Predictions of a model fitted to DFT for real and hypothetical materials (not first-principles results)

crystal, symmetry, system, functional, electron affinity [eV]
YCuHgS3, P21/m, "(100) surface, from the bulk band edges", ML-DFT-HSE06, 4.17